Estimates from a network trained on simulations for materials that may not exist.

AlTaWO<sub>7</sub> (P2<sub>1</sub>) by ML-r2SCAN+rVV10 => K<sub>0</sub> 142 GPa
PtAuGe3 (C2/m) by ML-r2SCAN => K<sub>0</sub> 104 GPa
LaAg<sub>2</sub>As<sub>2</sub> (P-3m1) by ML-r2SCAN => K<sub>0</sub> 72 GPa
Y<sub>3</sub>Co<sub>4</sub>F<sub>17</sub> (P2<sub>1</sub>3) by ML-r2SCAN+U => K<sub>0</sub> 68 GPa